ordered Mg0.5Zn0.5Se in Pmn2_1, lithium substituting for zinc (Li_Zn) by ML-r2SCAN+rVV10 with HSE06 band edges (remark: further charges may be stable) → (0/-) acceptor level above the valence band 0.5 eV
Ag2 Ge1 Mg1 O4 in I-4, lithium substituting for magnesium (Li_Mg) by ML-HSE (remark: further charges may be stable) → (0/-) acceptor level above the valence band 0.6 eV
FeAs4 in C2221, W on As's site by ML-HSE (remark: further charges may be stable) → (0/-) acceptor level above the valence band 1.1 eV
Ag1 In1 Mg2 Te4 in I-42m, gallium substituting for magnesium (Ga_Mg) by ML-r2SCAN+rVV10 with HSE06 band edges (remark: further charges may be stable) → (0/-) acceptor level above the valence band 1.8 eV
Ca3Al2Sb4 in C2/c, Ca on Al's site by ML-HSE (remark: further charges may be stable) → (0/-) acceptor level above the valence band 0.0 eV
Ga2TeS4 in I4/m, N on S's site by ML-HSE (remark: further charges may be stable) → (0/-) acceptor level above the valence band 0.5 eV
Be1 Ga4 P4 Se1 in R3m, beryllium vacancy (V_Be) by ML-r2SCAN with HSE06 band edges (remark: further charges may be stable) → (0/-) acceptor level above the valence band 0.2 eV
zinc indate in Fd-3m, gold substituting for zinc (Au_Zn) by ML-HSE (remark: further charges may be stable) → (0/-) acceptor level above the valence band 2.2 eV
Y2GeSe4 in Fd-3m, Y vacancy by ML-HSE (remark: further charges may be stable) → (0/-) acceptor level above the valence band 0.1 eV
Cl8 Cs1 H2 Sb1 in P-1, strontium substituting for cesium (Sr_Cs) by ML-HSE (remark: further charges may be stable) → (0/-) acceptor level above the valence band 2.8 eV
Cd2GeSiP4 in I-4, Cr on Cd's site by ML-r2SCAN with HSE06 band edges (remark: further charges may be stable) → (0/-) acceptor level above the valence band 1.4 eV
BaBi2Tl4O10 in P21/c, Co on Bi's site by ML-HSE (remark: further charges may be stable) → (0/-) acceptor level above the valence band 1.2 eV